A fitted model's guesses for possibly hypothetical materials:

Task: estimate the ML-r2SCAN+rVV10 result for Si<sub>0.87</sub>Zr<sub>0.13</sub>O<sub>0.71</sub>N<sub>0.86</sub> glass (remark: a learned potential made the glass).
Answer: elastic modulus 162 GPa

Task: estimate the ML-r2SCAN+rVV10 result for (In<sub>2</sub>O<sub>3</sub>)<sub>0.282</sub>(ZnO)<sub>0.487</sub>(GeO<sub>2</sub>)<sub>0.231</sub> glass (remark: a learned potential made the glass).
Answer: elastic modulus 96 GPa

Task: estimate the ML-r2SCAN+rVV10 result for Al<sub>2</sub>O<sub>3</sub>–Ga<sub>2</sub>O<sub>3</sub> glass (64 mol% Al<sub>2</sub>O<sub>3</sub>, 36 mol% Ga<sub>2</sub>O<sub>3</sub>) (remark: a learned potential made the glass).
Answer: elastic modulus 143 GPa

Task: estimate the ML-r2SCAN+rVV10 result for amorphous Li64Ti30Ge6 oxide (remark: a learned potential made the glass).
Answer: elastic modulus 87 GPa

Q: What does ML-r2SCAN+rVV10 give for P<sub>65</sub>H<sub>35</sub> glass (at.%, density 2.897 g/cm³) (remark: a learned potential made the glass)?
A: The elastic modulus is 171 GPa.

Q: What does ML-r2SCAN+rVV10 give for amorphous Ti36Zr34Si19Sr11 oxide (remark: a learned potential made the glass)?
A: The elastic modulus is 102 GPa.

Q: What does ML-r2SCAN+rVV10 give for ZrO<sub>2</sub>–SnO<sub>2</sub>–TeO<sub>2</sub> glass (52 mol% ZrO<sub>2</sub>, 26 mol% SnO<sub>2</sub>, 22 mol% TeO<sub>2</sub>) (remark: a learned potential made the glass)?
A: The elastic modulus is 101 GPa.

Q: What does ML-r2SCAN+rVV10 give for (SiO<sub>2</sub>)<sub>0.487</sub>(TiO<sub>2</sub>)<sub>0.373</sub>(BaO)<sub>0.104</sub>(Y<sub>2</sub>O<sub>3</sub>)<sub>0.036</sub> glass (remark: a learned potential made the glass)?
A: The elastic modulus is 74 GPa.

Task: estimate the ML-r2SCAN+rVV10 result for Ge<sub>37</sub>Si<sub>20</sub>Se<sub>43</sub> glass (at.%) (remark: a learned potential made the glass).
Answer: elastic modulus 37.3 GPa

Q: What does ML-r2SCAN+rVV10 give for amorphous Cr68Ti32 oxynitride with 40% N (remark: a learned potential made the glass)?
A: The elastic modulus is 134 GPa.

Q: What does ML-r2SCAN+rVV10 give for (Ga<sub>2</sub>O<sub>3</sub>)<sub>0.626</sub>(ZnO)<sub>0.276</sub>(SiO<sub>2</sub>)<sub>0.098</sub> glass (remark: a learned potential made the glass)?
A: The elastic modulus is 105 GPa.

Task: estimate the ML-r2SCAN result for Fe<sub>89</sub>Ta<sub>7</sub>Nb<sub>4</sub> glass (at.%) (remark: a learned potential made the glass; the modulus is about 15% above a fully relaxed glass's).
Answer: elastic modulus 148 GPa

Q: What does ML-r2SCAN+rVV10 give for (Ta<sub>2</sub>O<sub>5</sub>)<sub>0.82</sub>(Bi<sub>2</sub>O<sub>3</sub>)<sub>0.18</sub> glass (remark: a learned potential made the glass)?
A: The elastic modulus is 83 GPa.

Task: estimate the ML-r2SCAN+rVV10 result for (Ga<sub>2</sub>O<sub>3</sub>)<sub>0.83</sub>(Nb<sub>2</sub>O<sub>5</sub>)<sub>0.12</sub>(P<sub>2</sub>O<sub>5</sub>)<sub>0.05</sub> glass (remark: a learned potential made the glass).
Answer: elastic modulus 99 GPa

Q: What does ML-r2SCAN+rVV10 give for (B<sub>2</sub>O<sub>3</sub>)<sub>0.407</sub>(Al<sub>2</sub>O<sub>3</sub>)<sub>0.22</sub>(TiO<sub>2</sub>)<sub>0.195</sub>(SiO<sub>2</sub>)<sub>0.179</sub> glass (remark: a learned potential made the glass)?
A: The elastic modulus is 62 GPa.

Task: estimate the ML-r2SCAN+rVV10 result for (Bi<sub>2</sub>O<sub>3</sub>)<sub>0.482</sub>(Al<sub>2</sub>O<sub>3</sub>)<sub>0.304</sub>(GeO<sub>2</sub>)<sub>0.214</sub> glass (remark: a learned potential made the glass).
Answer: elastic modulus 63 GPa